Estimated by a model fitted to DFT

film of lithium niobite (0001) on CuBS$_{2}$(103); estimated r2SCAN+rVV10; work of separation (WoS): 0.8 J/m2
film of barium metaplumbate (121) on cubic carbon(110); estimated r2SCAN+rVV10; work of separation (WoS): 2.3 J/m2
film of molybdenum disilicide (001) on lanthanum rhodate (001); estimated r2SCAN+rVV10 (remark: this method failed a lab check: work of separation); work of separation (WoS): 3.6 J/m2
film of lithium(100) on tin dioxide (100); estimated r2SCAN+rVV10 (remark: this method failed a lab check: work of separation); work of separation (WoS): 2.51 J/m2
film of zirconium monotelluride (10$\bar{1}$1) on neodymium hexaboride (111); estimated r2SCAN+rVV10; work of separation (WoS): 1.94 J/m2
film of yttrium diboride (10$\bar{1}$0) on dicalcium stannide (001); estimated r2SCAN+rVV10 (remark: this method failed a lab check: work of separation); work of separation (WoS): 2.34 J/m2
rhenium(0001)/potassium tantalate (110); estimated r2SCAN+rVV10 (remark: this method failed a lab check: a work of adhesion's change between two substrates); interfacial cleavage energy: 0.93 J/m2
film of Ru$_{7}$B$_{3}$(11$\bar{2}$0) on trivanadium silicide (110); estimated r2SCAN+rVV10; work of separation (WoS): 6.33 J/m2
film of Co$_{2}$MnSi(110) on zirconium disilicide (021); estimated r2SCAN+rVV10; work of separation (WoS): 3.3 J/m2
I4/mmm MoSi2(110) on P4/nmm LaCuOS(102); estimated r2SCAN+rVV10 (remark: this method failed a lab check: work of separation); work of separation (WoS): 1.36 J/m2
film of lanthanum monoselenide (100) on germanium monosulfide (100); estimated r2SCAN+rVV10 (remark: this method failed a lab check: work of separation); work of separation (WoS): 0.9 J/m2
film of lanthanum fluorosulfide (001) on cadmium bromide (0001) [4H polytype]; estimated r2SCAN+rVV10; work of separation (WoS): 0.21 J/m2